crystal	theory	remark	Φ$_{Bn}$ [eV]
monolayer BiOCl on Tl(0001)	ML-r2SCAN+rVV10 with HSE06 band edges	this method failed a lab check	-0.42